Estimates for ideal, clean interfaces

estimated r2SCAN+rVV10 gives a SrGa4 (101) (I4/mmm)/KTaO3 (100) (Pm-3m) stack (remark: this method failed a lab check: work of separation) a work of separation of 0.6 J/m².